{"formula": "rock salt-structured LiF(001)/Cu(111) interface", "xc": "ML-r2SCAN+rVV10 with HSE06 band edges", "n-SBH [eV]": 6.4}
{"formula": "rock salt-structured NaF(001)/Cd(0001) interface", "xc": "ML-r2SCAN+rVV10 with HSE06 band edges", "n-SBH [eV]": 3.7}
{"formula": "orthorhombic perovskite-structured LaScO3(100)/Ni(111) interface", "xc": "ML-r2SCAN+rVV10 with HSE06 band edges", "n-SBH [eV]": 2.4}
{"formula": "rock salt-structured KBr(110)/Nb(110) interface", "xc": "ML-r2SCAN+rVV10 with HSE06 band edges", "n-SBH [eV]": 1.3}
{"formula": "andalusite-structured Al2SiO5(101)/Cu3Au(111) interface", "xc": "ML-r2SCAN+rVV10 with HSE06 band edges", "n-SBH [eV]": 3.0}
{"formula": "rock salt-structured SrO(110)/Cu(001) interface", "xc": "ML-r2SCAN+rVV10 with HSE06 band edges", "n-SBH [eV]": 1.7}
{"formula": "TiO2(001) (anatase type)/Co(0001) interface", "xc": "ML-r2SCAN+rVV10 with HSE06 band edges", "n-SBH [eV]": 0.3}
{"formula": "Ca-ended orthorhombic perovskite-structured CaSnO3(010)/Au(001) interface", "xc": "ML-r2SCAN+rVV10 with HSE06 band edges", "n-SBH [eV]": 1.5}
{"formula": "RuAl(110) on AlPO4(10−12) (berlinite structure)", "xc": "ML-r2SCAN+rVV10 with HSE06 band edges", "n-SBH [eV]": 2.9}
{"formula": "rhombohedral perovskite-structured LaAlO3(10−10)/Al(001) interface", "xc": "ML-r2SCAN+rVV10 with HSE06 band edges", "n-SBH [eV]": 1.3}
{"formula": "rock salt-structured LiF(001)/Au(001) interface", "xc": "ML-r2SCAN+rVV10 with HSE06 band edges", "n-SBH [eV]": 6.5}
{"formula": "cubic perovskite-structured KMgF3(110)/Au(111) interface", "xc": "ML-r2SCAN+rVV10 with HSE06 band edges", "n-SBH [eV]": 4.3}
{"formula": "orthorhombic perovskite-structured YAlO3(001)/Pt(001) interface", "xc": "ML-r2SCAN+rVV10 with HSE06 band edges", "n-SBH [eV]": 4.2}
{"formula": "scheelite-structured HfGeO4(001)/Ru(0001) interface", "xc": "ML-r2SCAN+rVV10 with HSE06 band edges", "n-SBH [eV]": 2.2}
{"formula": "trigonal boria-structured B2O3(01−11)/CoAl(110) interface", "xc": "ML-r2SCAN+rVV10 with HSE06 band edges", "n-SBH [eV]": 3.4}
{"formula": "β-NaFeO2-structured LiGaO2(100)/Rh(111) interface", "xc": "ML-r2SCAN+rVV10 with HSE06 band edges", "n-SBH [eV]": 2.0}